# Neural-network predictions for possibly hypothetical materials

We ran ML-r2SCAN+rVV10 on Fr4Cs2Ca5Pb2Cl20 [Pc, no. 7] and found that its electron band mass is 1.8 m_e. When SrAg2SeS [I4cm, no. 108] is calculated with ML-r2SCAN+rVV10, the electron band mass is 0.25 m_e. We ran ML-HSE06+SOC on stannite-type Cu2ZnSnS4 and found that its electron band mass is 0.16 m_e. We ran ML-HSE06 with spin-orbit coupling where it matters, over all directions on KNbSbRhS7 [P-1, no. 2] and found that its electron band mass is 1.4 m_e. We ran ML-DFT (r2SCAN) on K3NaSn2O6 [Cmcm, no. 63] and found that its electron band mass is 0.4 m_e. We ran ML-r2SCAN+rVV10 on RbK2TlBr4 [P2/m, no. 10] and found that its electron band mass is 0.6 m_e. We ran ML-r2SCAN+rVV10 on PdAu2InO6 [C2/c] and found that its electron band mass is 2.3 m_e. When InHfSbS5 [Aea2, no. 41] is calculated with ML-r2SCAN+rVV10, the electron band mass is 0.7 m_e. We ran ML-r2SCAN+rVV10 on Ge14H14Se2 [P1, no. 1] and found that its electron band mass is 0.5 m_e. When ZnCuSn2I8 [P-1, no. 2] is calculated with ML-r2SCAN+U+rVV10, the electron band mass is 3 m_e. We ran ML-r2SCAN+U+rVV10 on CsCo2KBr8 [R-3] and found that its electron band mass is 27 m_e. We ran ML-r2SCAN+rVV10 on Ba6SnNb4O18 [R-3m, no. 166] and found that its electron band mass is 2.6 m_e. When Tl3SnVS7 [P-1] is calculated with ML-r2SCAN+rVV10, the electron band mass is 3 m_e. We ran ML-r2SCAN+U on MgCs4O8 [Fdd2, no. 43] and found that its electron band mass is 7 m_e. When Mn(N2H5)2(SO4)2 [P-1] is calculated with ML-r2SCAN+U+rVV10, the electron band mass is 0.6 m_e. When PbMg24Ni7O32 [Pm-3m, no. 221] is calculated with ML-r2SCAN+U, the electron band mass is 3 m_e.